Estimated by a model fitted to DFT

Q: What does ML-r²SCAN+rVV10 give for F-43m NiMnSb(111) on P63/mmc TaS2(0001)?
A: The work of separation W_sep is 2.04 J/m².

Task: estimate the ML-r²SCAN+rVV10 result for a hexagonal NbN (10-10)/YGe3 (010) junction.
Answer: work of separation W_sep 2.67 J/m²

Task: estimate the ML-r²SCAN+rVV10 result for Ca (111)/CaSnO3 (001) (remark: this method failed a lab check: a work of adhesion's change between two substrates).
Answer: work of separation W_sep 3.23 J/m²

Q: What does ML-r²SCAN+rVV10 give for I41md NbP(001) on F-43m YNiBi(110) (remark: this method failed a lab check: work of separation)?
A: The work of separation W_sep is 2.85 J/m².

Task: estimate the ML-r²SCAN+rVV10 result for P4/nmm HfSiS(001) on Pm-3m YZn(111).
Answer: work of separation W_sep 1.32 J/m²

Q: What does ML-r²SCAN+rVV10 give for a BiO2 (100)/AlInN2 (100) [wurtzite (11-20)] junction?
A: The work of separation W_sep is 1.71 J/m².

Task: estimate the ML-r²SCAN+rVV10 result for Ta (110)/MoSi2 (110) (remark: this method has passed no lab check, and failed one on pairs that react).
Answer: work of separation W_sep 4.73 J/m²

Q: What does ML-r²SCAN+rVV10 give for Sr (111)/4H-type SiC (11−20) (remark: this method failed its lab check)?
A: The work of separation W_sep is 2.12 J/m².

Q: What does ML-r²SCAN+rVV10 give for Ti(0001) on Ti-ended TiB2(0001) (aluminium diboride structure) (remark: this method has passed no lab check, and failed one on pairs that react)?
A: The work of separation W_sep is 4.49 J/m².

Q: What does ML-r²SCAN+rVV10 give for a ScRh3 (100)/ScGe2 (010) junction?
A: The work of separation W_sep is 5.14 J/m².

Task: estimate the ML-r²SCAN+rVV10 result for a VN (100)/PtTe (0001) junction.
Answer: work of separation W_sep 0.89 J/m²

Task: estimate the ML-r²SCAN+rVV10 result for a TaP (103)/Ag3AsS4 (010) junction (remark: this method failed a lab check: work of separation).
Answer: work of separation W_sep 1.11 J/m²

Q: What does ML-r²SCAN+rVV10 give for a Pt2Ge3 (100)/cubic ZrO2 (111) junction (remark: this method failed a lab check: work of separation)?
A: The work of separation W_sep is 0.97 J/m².

Task: estimate the ML-r²SCAN+rVV10 result for a Nb2C (100)/Ti9Se2 (010) junction.
Answer: work of separation W_sep 3.22 J/m²

Task: estimate the ML-r²SCAN+rVV10 result for a BaSe3 (100)/AuI (001) junction.
Answer: work of separation W_sep 0.21 J/m²

Task: estimate the ML-r²SCAN+rVV10 result for Co (0001)/Ta2B (101) (remark: this method has passed no lab check, and failed one on pairs that react).
Answer: work of separation W_sep 4.47 J/m²